Estimated by a model fitted to DFT

surrogate HSE06 gives the Re_Zn-Be_i complex in zinc-blende ZnS a binding energy (positive if they attract) (between neutral defects) of 0.87 eV.

estimated HSE06 predicts that the Al_Hf-K_i complex in HfO2 (Pca21) has a binding energy, neutral complex from neutral partners of 5.69 eV.

surrogate HSE06 gives the Y-on-Al substitution adjacent to Be substituting for Al in alpha-Al2O3 (R-3c) a binding energy (positive if they attract) (Be_Al(0) + Y_Al(0) → Be_Al–Y_Al(0)) of 0.51 eV.

ML-r2SCAN predicts that the interstitial Si atom in charge state +2 in GaSb (zinc-blende) has a diffusion barrier of 0.92 eV.

surrogate r2SCAN predicts that vacancy-mediated Bi diffusion in SiC (P63mc) (4H, on C's site, paired with a vacancy of C, charge 0) has a migration barrier of 5.17 eV.

estimated r2SCAN predicts that La migration by the interstitial mechanism in Y3Al5O12 (Ia-3d) (garnet, charge +3) has an activation energy for migration of 1.44 eV.

estimated HSE06 gives a single Zr atom replacing Si next to Ba at a site normally held by Si in zircon-type ZrSiO4 a binding energy, neutral complex from neutral partners of 0.54 eV.

ML-estimated HSE06 predicts that a single Li interstitial and a vacant As site on neighbouring sites in zinc-blende GaAs has a binding energy (positive if they attract) (v_As(+1) + Li_i(+1) → v_As–Li_i(+2)) of 0.24 eV.